Machine-learning estimates for known or invented materials.

- BaBiNaSe3 (barium bismuth sodium selenide) (space group P21/m): ML-r²SCAN+rVV10 shifted to the HSE06 gap index of refraction n for 589 nm light 3.15
- C12H16AuTa2O8 (space group P-1): ML-r²SCAN+rVV10 shifted to the HSE06 gap index of refraction n for 589 nm light 1.89